Estimated by a model fitted to DFT

compound & symmetry & system & method & result \\
\hline
monoclinic ZrO2 & - & In substituting for Zr next to Ti at a site normally held by Zr & ML-estimated HSE06 & complex binding energy for total charge 0 0.22 eV \\
α-Al2O3 & R-3c & P on Al's site next to Sc on Al's site & ML-estimated HSE06 & fixed-charge binding energy (q = -2) 0.71 eV \\
silicon & - & Hf on Si's site next to Mg on Si's site & ML-predicted HSE06 & binding energy (positive if they attract) (between neutral defects) 0.91 eV \\